Estimated by a model fitted to DFT

When the $\mathrm{Mn_{i}}$–$\mathrm{Si_{Ga}}$ complex in beta-Ga$_2$O$_3$ in C2/m is calculated with surrogate HSE06 hybrid DFT, the binding energy for $\mathrm{Si_{Ga}}$[+] + $\mathrm{Mn_{i}}$[3+] → ($\mathrm{Si_{Ga}}$-$\mathrm{Mn_{i}}$)[4+] (positive = bound) is -0.97 eV.

We ran ML-estimated HSE06 hybrid DFT on the $\mathrm{Ta_{Ga}}$–$\mathrm{Ga_{As}}$ complex in GaAs (remark: shallow levels aren't counted) and found that its E(0/+) - E$_{VBM}$ is 0.18 eV.

When the $\mathrm{N_{O}}$–$\mathrm{Fe_{Al}}$ complex in corundum (Al$_2$O$_3$) is calculated with ML-predicted HSE06 hybrid DFT (remark: shallow levels aren't counted), the E$_{CBM}$ - E(2−/−) is 2.87 eV.

When the $\mathrm{H_{i}}$–$\mathrm{Ti_{Hf}}$ complex in ferroelectric orthorhombic HfO$_2$ is calculated with ML-predicted HSE06 hybrid DFT (remark: shallow levels aren't counted), the E$_{CBM}$ - E(2−/0) is 1.79 eV.